Surrogate-model predictions

Formula & Case & Theory & Migration barrier [eV] \\
\hline
SiC & O_Si–V_Si complex in the +1 charge state, 3C & surrogate HSE06 & 7.52 \\